{"compound": "amorphous Ta0.8B0.2O2.3 on monolayer MoS2", "method": "ML-r2SCAN with hybrid band edges", "remark": "a learned potential made the glass; this method failed a lab check", "ΔE_c (barrier for electrons) [eV]": 1.1}
{"compound": "InP with an a-Mg0.7Ga0.3O1.15 overlayer", "method": "ML-r2SCAN with hybrid band edges", "remark": "a learned potential made the glass; this method failed a lab check", "ΔE_c (barrier for electrons) [eV]": 1.5}
{"compound": "GaN with an a-HfMgO3 overlayer", "method": "ML-r2SCAN with hybrid band edges", "remark": "a learned potential made the glass; this method failed a lab check", "ΔE_c (barrier for electrons) [eV]": 1.7}
{"compound": "4H-SiC with an a-Ga0.9Zn0.1O1.45 overlayer", "method": "ML-r2SCAN with hybrid band edges", "remark": "a learned potential made the glass; this method failed a lab check", "ΔE_c (barrier for electrons) [eV]": -1.1}
{"compound": "amorphous P0.6Sn0.4O2.3 on monolayer WS2", "method": "ML-r2SCAN with hybrid band edges", "remark": "a learned potential made the glass; this method failed a lab check", "ΔE_c (barrier for electrons) [eV]": 0.1}
{"compound": "Ge with an a-Nd0.9Ga0.1O1.5 overlayer", "method": "ML-r2SCAN with hybrid band edges", "remark": "a learned potential made the glass; this method failed a lab check; 4f levels left out", "ΔE_c (barrier for electrons) [eV]": 2.5}
{"compound": "4H-SiC with an a-Ta0.6Sm0.4O2.1 overlayer", "method": "ML-r2SCAN with hybrid band edges", "remark": "a learned potential made the glass; this method failed a lab check; 4f levels left out", "ΔE_c (barrier for electrons) [eV]": 0.3}
{"compound": "4H-SiC with an a-AlO0.91N0.39 overlayer", "method": "ML-r2SCAN with hybrid band edges", "remark": "a learned potential made the glass; this method failed a lab check", "ΔE_c (barrier for electrons) [eV]": 0.6}
{"compound": "amorphous Hf0.6Al0.4O1.1N0.47 on GaN", "method": "ML-r2SCAN with hybrid band edges", "remark": "a learned potential made the glass; this method failed a lab check", "ΔE_c (barrier for electrons) [eV]": 1.4}
{"compound": "GaN with an a-Sr0.9Hf0.1O1.1 overlayer", "method": "ML-r2SCAN with hybrid band edges", "remark": "a learned potential made the glass; this method failed a lab check", "ΔE_c (barrier for electrons) [eV]": 1.2}
{"compound": "GaN with an a-B2Ca2O5 overlayer", "method": "ML-r2SCAN with hybrid band edges", "remark": "a learned potential made the glass; this method failed a lab check", "ΔE_c (barrier for electrons) [eV]": 2.7}
{"compound": "4H-SiC with an a-Sn0.6Hf0.4O2 overlayer", "method": "ML-r2SCAN with hybrid band edges", "remark": "a learned potential made the glass; this method failed a lab check", "ΔE_c (barrier for electrons) [eV]": -1.1}
{"compound": "InAlAs2 with an a-Si0.7Mg0.3O1.03N0.44 overlayer", "method": "ML-r2SCAN with hybrid band edges", "remark": "a learned potential made the glass; this method failed a lab check", "ΔE_c (barrier for electrons) [eV]": 2.4}
{"compound": "GaN with an a-BYO3 overlayer", "method": "ML-r2SCAN with hybrid band edges", "remark": "a learned potential made the glass; this method failed a lab check", "ΔE_c (barrier for electrons) [eV]": 2.7}
{"compound": "InP with an a-Sr2Y2Se5 overlayer", "method": "ML-r2SCAN with hybrid band edges", "remark": "a learned potential made the glass; this method failed a lab check", "ΔE_c (barrier for electrons) [eV]": 1.7}
{"compound": "ML MoS2 with an a-Hf0.6Si0.4O2 overlayer", "method": "ML-r2SCAN with hybrid band edges", "remark": "a learned potential made the glass; this method failed a lab check", "ΔE_c (barrier for electrons) [eV]": 2.5}
{"compound": "In2AsP with an a-Be0.9Lu0.1O0.64N0.27 overlayer", "method": "ML-r2SCAN with hybrid band edges", "remark": "a learned potential made the glass; this method failed a lab check", "ΔE_c (barrier for electrons) [eV]": 3.5}
{"compound": "Si with an a-Y0.9Ti0.1O1.55 overlayer", "method": "ML-r2SCAN with hybrid band edges", "remark": "a learned potential made the glass; this method failed a lab check", "ΔE_c (barrier for electrons) [eV]": 1.6}
{"compound": "amorphous ZrO2 on InSb", "method": "ML-r2SCAN with hybrid band edges", "remark": "a learned potential made the glass; this method failed a lab check", "ΔE_c (barrier for electrons) [eV]": 2.7}
{"compound": "GaAs with an a-Al0.9Ti0.1O1.55 overlayer", "method": "ML-r2SCAN with hybrid band edges", "remark": "a learned potential made the glass; this method failed a lab check", "ΔE_c (barrier for electrons) [eV]": 1.9}
{"compound": "GaN with an a-Zr0.5Sm0.5O1.27N0.32 overlayer", "method": "ML-r2SCAN with hybrid band edges", "remark": "a learned potential made the glass; this method failed a lab check; 4f levels left out", "ΔE_c (barrier for electrons) [eV]": 1.1}
{"compound": "ML WSe2 with an a-Ta0.8Hf0.2O2.06N0.23 overlayer", "method": "ML-r2SCAN with hybrid band edges", "remark": "a learned potential made the glass; this method failed a lab check", "ΔE_c (barrier for electrons) [eV]": 0.3}
{"compound": "amorphous Sc0.6Ca0.4O1.3 on GaN", "method": "ML-r2SCAN with hybrid band edges", "remark": "a learned potential made the glass; this method failed a lab check", "ΔE_c (barrier for electrons) [eV]": 1.7}
{"compound": "4H-SiC with an a-Nd0.7Ti0.3O1.65 overlayer", "method": "ML-r2SCAN with hybrid band edges", "remark": "a learned potential made the glass; this method failed a lab check; 4f levels left out", "ΔE_c (barrier for electrons) [eV]": 0.1}